A fitted model's guesses for possibly hypothetical materials:

A substitutional erbium impurity at the titanium site in orthorhombic La2TiO5 was studied in ML-r2SCAN with HSE06 band edges (remark: further charges may be stable; 4f levels left out), where its (+/0) thermodynamic transition level above the valence band edge equals 0.74 eV.
A selenium antisite on the indium site in In2Te3Se2 [Cc] was studied in ML-r2SCAN+rVV10 with HSE06 band edges (remark: further charges may be stable), where its (+/0) thermodynamic transition level above the valence band edge equals 0.51 eV.